{"formula": "Nb3V2Tc3", "sg": "Pmmm", "xc": "ML-r2SCAN", "predicted band gap Eg [eV]": 0.00}
{"formula": "YbLa3CaPBr7", "sg": "P21/m", "xc": "ML-r2SCAN+rVV10", "predicted band gap Eg [eV]": 0.08}
{"formula": "Pd2Ni9Co2Zn5", "sg": "P4/mmm", "xc": "ML-r2SCAN", "predicted band gap Eg [eV]": 0.00}
{"formula": "MnUF6", "sg": "P4122", "xc": "ML-r2SCAN+U+rVV10", "predicted band gap Eg [eV]": 1.60}
{"formula": "MgLiCsH4", "sg": "R3m", "xc": "ML-r2SCAN", "predicted band gap Eg [eV]": 3.61}
{"formula": "Pt7Ga2CaSr2", "sg": "R-3m", "xc": "ML-r2SCAN", "predicted band gap Eg [eV]": 0.00}
{"formula": "TaGaCd2O6", "sg": "C2", "xc": "ML-r2SCANh", "predicted band gap Eg [eV]": 3.54}
{"formula": "RuHg3Mn2Zr3Hf3", "sg": "Pmm2", "xc": "ML-r2SCAN", "predicted band gap Eg [eV]": 0.00}
{"formula": "Sn2NbSc", "sg": "Pmn21", "xc": "ML-r2SCAN+rVV10", "predicted band gap Eg [eV]": 0.00}
{"formula": "V21Ti11N6", "sg": "Pmmn", "xc": "ML-r2SCAN", "predicted band gap Eg [eV]": 0.00}
{"formula": "Cu4AlMg8Y2Nd", "sg": "P63/mmc", "xc": "ML-r2SCAN", "remark": "4f levels left out", "predicted band gap Eg [eV]": 0.00}
{"formula": "La2AtBr5", "sg": "Pm", "xc": "ML-r2SCAN+rVV10", "predicted band gap Eg [eV]": 2.89}
{"formula": "SnYLa2C", "sg": "P4/mmm", "xc": "ML-r2SCAN", "predicted band gap Eg [eV]": 0.00}
{"formula": "Zn2Na4Cs2O5", "sg": "P42/mnm", "xc": "ML-r2SCAN", "predicted band gap Eg [eV]": 2.22}
{"formula": "Ho3SmSr3O9", "sg": "R3", "xc": "ML-r2SCANh", "remark": "4f levels left out", "predicted band gap Eg [eV]": 5.21}
{"formula": "Zr6Nb4Zn5Ir3Au2", "sg": "R-3m", "xc": "ML-r2SCAN", "predicted band gap Eg [eV]": 0.00}